Estimated by a model fitted to DFT

Formula, Symmetry, System, Functional, Remark, Transition level above valence band (0/-1) [eV]
monoclinic HfO2, P21/c, "Y on Hf's site next to interstitial vanadium (V, which isn't a vacancy)", surrogate HSE06, shallow levels aren't counted, 4.24